Surrogate-model predictions

{"compound": "3C-SiC", "system": "single Be atom replacing Si directly beside a single Ge atom replacing C", "method": "ML-estimated HSE06", "remark": "shallow levels aren't counted", "+2/+1 level relative to the VBM [eV]": 0.14}
{"compound": "monoclinic HfO2", "space_group": "P21/c", "system": "nearest-neighbor pair of a Na_i interstitial and substitutional F on the O sublattice", "method": "ML-HSE06", "remark": "shallow levels aren't counted", "transition level above valence band (-1/-2) [eV]": 5.63}
{"compound": "wurtzite AlN", "system": "nearest-neighbour configuration of one Mn atom in place of a host Al atom and Ni at an interstitial site", "method": "ML-predicted HSE06", "remark": "shallow levels aren't counted", "(+2/+1) level measured from the valence band maximum [eV]": 0.87}